Formula	Functional	Remark	Formation energy [eV/atom]
glassy Al–Ta–Hf–O (16.2 at.% Al, 9.6 at.% Ta, 8.6 at.% Hf and 65.6 at.% O)	ML-r2SCAN+rVV10	a learned potential made the glass	-3.28
glassy Al–Hf–La–O–N (30.3 at.% Al, 7.7 at.% Hf, 7.2 at.% La, 21.4 at.% O and 33.5 at.% N)	ML-r2SCAN+rVV10	a learned potential made the glass	-2.18
glassy Bi–Zr–Si–O (15.8 at.% Bi, 14.4 at.% Zr, 5.8 at.% Si and 64 at.% O)	ML-r2SCAN+rVV10	a learned potential made the glass	-2.61
glassy In–Ga–Al–O (23.6 at.% In, 10.4 at.% Ga, 6 at.% Al and 60 at.% O)	ML-r2SCAN+rVV10	a learned potential made the glass	-2.05